Estimated by a model fitted to DFT

garnet Al5Y3O12 (Ia-3d), interstitial vanadium diffusion, q=+5 by ML-estimated r²SCAN → migration barrier 1.48 eV
C54 TiSi2 (Fddd), vacancy-mediated Au diffusion on the Ti sublattice by ML-predicted r²SCAN → migration barrier 4.44 eV
diamond-cubic C (Fd-3m), Mn_i migration, q=+2 by ML-r²SCAN → migration barrier 1.93 eV
AlN (P63mc), Ti migration by the interstitial mechanism, wurtzite, charge 0 by surrogate r²SCAN → migration barrier 2.15 eV
bixbyite In2O3 (Ia-3), vacancy-mediated Ni diffusion on the In sublattice, q=-4 by ML-predicted r²SCAN → migration barrier 1.87 eV
zinc-blende GaP (F-43m), vacancy-mediated Zr diffusion on the Ga sublattice, q=-2 by surrogate HSE06 → migration barrier 2.21 eV
zircon-type HfSiO4 (I4_1/amd), interstitial vanadium diffusion, q=+3 by estimated HSE06 → migration barrier 0.82 eV
wurtzite ZnO (P6_3mc), Nb_i migration, q=+1 by ML-estimated r²SCAN → migration barrier 1.14 eV